A fitted model's guesses for materials that may not exist (not simulated directly).

When VPt$_{6}$ [No. 221] is calculated with ML-r2SCAN meta-GGA, the electrical resistivity at 300 K is 20 μΩ·cm. We ran ML-r2SCAN meta-GGA on ScMgIr [No. 189] and found that its electrical resistivity at 300 K is 39 μΩ·cm. When YZrTeS [No. 225] is calculated with ML-r2SCAN meta-GGA, the electrical resistivity at 300 K is 72 μΩ·cm. We ran ML-r2SCAN meta-GGA on CaLaBi [No. 139] and found that its electrical resistivity at 300 K is 72 μΩ·cm. When NbPd$_{6}$Ag [No. 65] is calculated with ML-GGA-PBEsol, the electrical resistivity at 300 K is 15 μΩ·cm. We ran ML-r2SCAN meta-GGA on DyZn$_{2}$ [No. 227] and found that its electrical resistivity at 300 K is 38 μΩ·cm. When Sc$_{4}$Ga$_{3}$BiTe$_{3}$Se [No. 119] is calculated with ML-PBEsol + spin-orbit coupling, the electrical resistivity at 300 K is 34 μΩ·cm. When Hf$_{3}$P [No. 200] is calculated with ML-GGA-PBEsol, the electrical resistivity at 300 K is 144 μΩ·cm.